Estimated by a model fitted to DFT

According to ML-predicted r2SCAN+rVV10, fcc Rh(100) grown on tetragonal LaCuOS(101) (remark: this method failed a lab check: work of separation) has a W$_{sep}$ of 2.1 J/m^2. At the ML-predicted r2SCAN+rVV10 level, cubic ZnS(110) grown on skutterudite CoSb$_3$(110) shows a W$_{sep}$ of 0.7 J/m^2. According to ML-predicted r2SCAN+rVV10, orthorhombic RuB$_2$(100) grown on cubic InSb(111)A (remark: this method failed a lab check: work of separation) has a W$_{sep}$ of 1.6 J/m^2. According to ML-predicted r2SCAN+rVV10, hcp Lu(10$\bar{1}$1) grown on orthorhombic Cu$_3$Sn(100) has a W$_{sep}$ of 2.9 J/m^2.